compound; symmetry; system; method; result
K2YLaSe4; P2/m, #10; -; ML-r²SCAN with spin–orbit coupling; valence spin splitting coefficient α 0.0000 eV Å
Pd5Cr2; Pmna, #53; -; ML-r2SCAN; plasmonic quality −ε1/ε2 at 633 nm 0.36
(C8H14Se2)Br2; P-1, #2; -; ML-r²SCAN+rVV10 shifted to the HSE06 gap; birefringence at long wavelengths 0.29
Hf4ZnGa11; P4mm, #99; -; ML-r2SCAN; plasmonic quality −ε1/ε2 at 633 nm 0.00
CrMn8Rh2; C2/m, #12; -; ML-r2SCAN; interband ε2 (1 eV) 32.2
Mg3FeInN4; P2/m, #10; -; ML-r2SCAN; vibrational free energy (600 K) -36 meV/atom
Zr4CoGa3; Pmm2, #25; -; ML-r2SCAN; daylight through a 10 nm film 29.8 %
zirconium dinitrate oxide; R-3, #148; calculated at 300 K; ML-r2SCAN; lattice thermal conductivity 1.16 W/(m K)
Nb2O3(CO3)2; C2/m, #12; -; ML-r2SCAN; strongest infrared line 1464 cm-1
Y3Ti2SeO9F3; P21/m, #11; calculated at 300 K; ML-r2SCAN; median lifetime (heat carriers) 5.0 ps
Sr3PuN4; Fmm2, #42; -; ML-r²SCAN shifted to the HSE06 gap; refractive index at long wavelengths 2.71
ordered Pt3In0.75Ga0.25; P4/mmm, #123; -; ML-r2SCAN; resistivity times mean free path along best axis 10.5 ×10⁻¹⁶ Ω m²